Every entry in this file is a machine-learned estimate of what the listed functional would return, not a calculated or measured result. Some random noise has been added.

The bulk-to-interface transfer energy (dopant energy at the best interface site minus that in the semiconductor) that surrogate r2SCAN assigns to the Sc_i defect at the Si(001) face beneath a layer of HfZn2 (relaxed from COD 7221109) (remark: an idealized interface) is -2.9 eV.
The short answer is that the surrogate r2SCAN best-site segregation energy for substitutional Te at the interface of LaGe on Si(111) (remark: an idealized interface) is -1.7 eV.
The surrogate r2SCAN number for the segregation energy (negative when the best interface site is more stable than a site inside the semiconductor) of an interstitial Au atom located at the Si(001)/NbGe2 boundary (remark: an idealized interface) is about -2.3 eV.
As for a single Sn atom replacing Si at the interface of Si(110) with an overlayer of ScCo (remark: an idealized interface), the segregation energy (minimum dopant energy over interface sites minus its energy within the semiconductor) with surrogate r2SCAN comes out at -0.7 eV.
[surrogate r2SCAN] The interface segregation energy (referenced to the dopant inside the semiconductor, negative if the best interface site attracts it) for substitutional Sb at the boundary between Si(110) and a film of Ta (remark: an idealized interface) is -1.0 eV.
Surrogate r2SCAN | an extra Cl atom between lattice sites at the interface between V5Si3 and SiGe(110) (remark: an idealized interface) | minimum segregation energy (interface minus semiconductor interior, at the most favourable site) | -2.8 eV
